## Ta11Ni2Pt2 (P42/mnm), (111) surface
an ML model of the study of adsorption in HSE06 (starting from r²SCAN's structures) results
adsorption energy of H by HSE06: -1.18 eV